Learned estimates of DFT results for materials that may not exist (not calculations)

ML-r2SCAN gives the (100) surface of HgGaInGeAs4 [P222] a surface energy σ of 0.53 J m⁻².
ML-r2SCAN+rVV10 with HSE06 band edges predicts that P213 CoSi(110) on F-43m BeSe(110), fit 3 (remark: this method failed a lab check) has an n-type barrier height of 1.62 eV.
ML-r2SCAN+rVV10 predicts that PdSe(100) with a BAs(110) overlayer (remark: this method failed a lab check) has a work of separation per unit area of 1.20 J m⁻².
an ML model of a dielectric-dependent hybrid+SOC predicts that the β-LuGaO3–β-(AlxGa1−x)2O3 (x = 0.125) heterointerface on β-Al0.5In0.25Ga1.25O3(010) (remark: this method failed a lab check) has a valence band offset (β-LuGaO3 relative to β-Al0.25Ga1.75O3) of 0.25 eV.
ML-HSE06 predicts that a (10-10) slab of trigonal La4O5Te [P-3m1] (from the bulk band edges) has an E_vac − E_VBM of 3.83 eV.
ML-HSE06+SOC gives the GaAs–ZnSe1−xTex (x = 0.1875) heterointerface on InP(001) (remark: this method failed a lab check) a valence band offset (GaAs relative to ZnSe0.8125Te0.1875) of 0.67 eV.
ML-r2SCAN+rVV10 with HSE06 band edges predicts that Fd-3m MgAl2O4(110) on P-62m CaP(10-10) has a valence band offset (MgAl2O4 relative to CaP) of -4.42 eV.
ML-GW (G0W0@r2SCAN) predicts that Zn5Sn3VN9 [P21] has an estimated Eg of 2.07 eV.
ML-r2SCAN+rVV10 predicts that Mg2Si(110) with a Cs2O(0001) overlayer, lattice match 2 (remark: this method failed a lab check) has a work of separation per unit area of 0.29 J m⁻².
ML-HSE06 predicts that a chlorine substitutional on oxygen in monoclinic C6H4N4O3Zn [P21/c] (remark: further charges may be stable) has a charge-state transition level (1+/0) referenced to the VBM of 1.49 eV.
ML-r2SCAN+rVV10 gives RuAl(110) bonded to BaF2(110) (remark: this method failed a lab check) an interface separation energy of 0.47 J m⁻².
ML-r2SCAN+U predicts that triclinic BaCrSn2F8 [P-1] (remark: without LO-TO splitting) has a top zone-centre optical mode of 480 1/cm.
ML-r2SCAN+rVV10 gives a (10-12) slab of trigonal Sc5NbN4 [P-3m1] an electron work function of 2.91 eV.
ML-r2SCAN with HSE06 band edges gives Nb3Pt deposited on AlGaSb2(110) (remark: this method failed a lab check) an n-type barrier height of 0.42 eV.
ML-r2SCAN+rVV10 gives Bi(0001) bonded to MgTiO3(0001) (remark: this method failed a lab check) an interface separation energy of 0.39 J m⁻².
ML-r2SCAN predicts that the crystalline TaVN2/amorphous Al2O3 interface (remark: a learned potential made the glass) has an ideal work of separation with unrelaxed surfaces of 1.73 J m⁻².
ML-r2SCAN predicts that a (10-11) slab of trigonal Be4Si2C5 [P-3m1] has an electron work function of 4.34 eV.
ML-r2SCAN+rVV10 predicts that Au(111) bonded to ZrC(110) (remark: this method failed a lab check) has an interface separation energy of 3.02 J m⁻².
ML-r2SCAN predicts that orthorhombic Sc2ZnAs3 [Imma] has an estimated Eg of 0.00 eV.
ML-TASK gives triclinic La3Si3BiN6O3 [P-1] an estimated Eg of 3.05 eV.
ML-DD-RSH-CAM predicts that a carbon substitutional on sulfur in orthorhombic Cu2SiSeS2 [Imm2] (remark: further charges may be stable) has an acceptor ionization energy (0/1−) of 0.83 eV.
ML-r2SCAN with HSE06 band edges predicts that a nitrogen substitutional on oxygen in monoclinic lutetium tantalate [P2/c] (in the growth that favours it most) (remark: further charges may be stable) has a ΔHf (EF = E_VBM + Eg/2) of 1.35 eV.
ML-r2SCAN+U predicts that triclinic BaAg23CdSr7F48 [P-1] has a modulus of elasticity in shear of 13.2 GPa.
ML-r2SCAN predicts that amorphous ZnSiOx (Zn:Si = 88:12) (remark: a learned potential made the glass) has a static relative permittivity of 11.1.
ML-r2SCAN gives a neutral copper vacancy in cubic Cu2ZrLa [Fm-3m] (Cu-rich) an energy of formation of 0.51 eV.
ML-r2SCAN+rVV10 with HSE06 band edges gives RuAl(110)/MgGeO3(110) (remark: this method failed a lab check) an n-type barrier height of 0.64 eV.
ML-HSE06, on the structure from r2SCAN gives K6RbMo4As3O23 [P1] a HSE06 electronic dielectric constant of 2.65.
ML-r2SCAN+rVV10 with HSE06 band edges gives interstitial Te in Y2TeSe2 [Immm] (remark: further charges may be stable) an acceptor ionization energy (0/1−) of 1.83 eV.
ML-r2SCAN+rVV10 with HSE06 band edges gives Ba(110) bonded to Ta2O5(111) an n-type barrier height of 0.42 eV.
ML-HSE06 with spin-orbit coupling where it matters, averaged at 300 K, over all directions predicts that monoclinic Ba3In2Te6 [C2/c] has a HSE06 mean hole effective mass mh* of 0.75 mₑ.
ML-HSE06 gives a selenium vacancy in rhombohedral AuInSe2 [R-3m] (remark: further charges may be stable) a charge-state transition level (1+/0) referenced to the VBM of 0.69 eV.
ML-HSE06 gives SrAcAlO4 [P-1] an estimated Eg of 5.54 eV.